Output of a DFT surrogate for possibly hypothetical materials (not calculations)

strontium barium nickel fluoride (SrBaNi2F8) (space group No. 82) / ML-r²SCAN (remark: without LO-TO splitting) / highest phonon wavenumber at q = 0 (without LO–TO splitting) 486 1/cm
bismuth iron scandium oxide (BiFe2ScO6) (space group No. 146) / ML-r2SCAN+U and HSE06 / total (electronic + ionic) dielectric constant 31.9
MgGa16Co7Se32 (space group R-3) / ML-r2SCAN and PBEsol+U / high-frequency dielectric constant ε_∞ 9.0
CH4NaO7P2Sm (space group No. 14) / ML-r2SCAN+rVV10 / E_form -2.05 eV/atom
bismuth scandium sulfide (BiScS3) (space group No. 11), (001) slab, from the bulk band edges / ML-HSE / ionization potential (IP) 6.30 eV
copper tungsten oxide (Cu2WO4) (space group No. 2), substitutional Br on the O site (Br(O)) / ML-r2SCAN with HSE06 band edges (remark: further charges may be stable) / acceptor ionization energy (0/-1) 1.90 eV
In5Cu17Ag15 intermetallic (space group No. 12) / ML-r²SCAN / electrical resistivity at 300 K 6.0 micro-ohm cm
CoAl(110) on top of BaO-ended BaSnO3(001) / ML-r2SCAN+rVV10 (remark: this method failed a lab check) / W_sep 0.79 J/m2
amorphous Ca0.6La0.4O1.2/GaN gate stack / ML-r2SCAN with hybrid band edges (remark: a learned potential made the glass; this method failed a lab check) / conduction band offset (CBO, barrier for electrons) 1.33 eV
YGaI homobilayer / ML-r2SCAN+rVV10 (remark: this method failed a lab check) / work of separation W_sep 0.236 J/m2
PrRh2Zn4 intermetallic (space group No. 136) / ML-r²SCAN / modulus of rigidity (G) 30.3 GPa
C14H13BrO4 (space group No. 2) / ML-r2SCAN+rVV10 / E_form -0.24 eV/atom
orthorhombic PbCl2(100) on NiSe(10-10) (P6_3mc), lattice match 4 / ML-r2SCAN+rVV10 (remark: this method failed a lab check) / W_sep 0.42 J/m2
ordered BeTe0.25Se0.75 (space group No. 31) / ML-r²SCAN / ion-clamped dielectric constant (r²SCAN) 5.92
Na2CrF4 (space group P21/c), (10-1) surface / ML-r²SCAN / E_surf 0.40 J/m2
RuC8O4F12 (space group No. 14) / ML-HSE / predicted band gap 3.57 eV
Ag(V6H6)(FO4) (space group No. 63) / ML-r2SCAN+rVV10 / modulus of rigidity (G) 48.2 GPa
magnesium aluminum germanide (MgAlGe) (space group No. 62), (001) slab / ML-r²SCAN / E_surf 0.67 J/m2
Ta9VO25 (space group I-4) / ML-r²SCAN / electron effective mass 2.54 mₑ
lanthanum copper thallium oxide (La3CuTl2O9) (space group No. 165), neutral vacancy on the O sublattice (V(O)), O-rich / ML-r²SCAN / formation energy 1.13 eV
calcium tantalum oxide (CaTa2O6) (space group No. 225), interstitial O (O(i)) / ML-r2SCAN with HSE06 band edges (remark: further charges may be stable) / (+1/0) level relative to the valence band maximum 0.97 eV
crystalline Au3Ni/amorphous HfSiO4 / ML-r²SCAN (remark: a learned potential made the glass) / unrelaxed W_sep 0.41 J/m2
Cd(0001) on LiGaO2(100) (β-NaFeO2 structure) / ML-r2SCAN+rVV10 with HSE06 band edges / n-SBH 1.74 eV
ordered CdSe0.5S0.5 (space group No. 156), interstitial Cu (Cu(i)) / ML-HSE (remark: further charges may be stable) / (+1/0) level relative to the valence band maximum 1.75 eV
AcAl3As2P2 (space group No. 2) / ML-r2SCAN+rVV10 / predicted band gap 0.90 eV
Mg2Zn7Sn6As9P5 (space group No. 12), at 300 K / ML-r2SCAN+rVV10 / lattice thermal conductivity κ_l in the absence of isotopic disorder 5.2 W m-1 K-1
P63mc AlN(10-10) on R3m MoS2(0001) / ML-r2SCAN+rVV10 with HSE06 band edges / barrier height for holes going from AlN to MoS2 -0.98 eV
TiSi2(021) (Cmcm) on hexagonal SrAgP(0001) / ML-r2SCAN+rVV10 (remark: this method failed a lab check) / W_sep 1.09 J/m2
ZrGeAg (space group P4/nmm) / ML-rev-vdW-DF2 / E_form -0.48 eV/atom
Al(111) on top of α-cristobalite-structured SiO2(111) / ML-r2SCAN+rVV10 (remark: this method failed a lab check) / W_sep 0.58 J/m2
Ba3C2P4 (space group C2/c) / ML-r²SCAN / ion-clamped dielectric constant (r²SCAN) 6.70
rubidium bismuth selenide (Rb2Bi4Se7) (space group No. 11) / ML-r²SCAN / predicted band gap 1.20 eV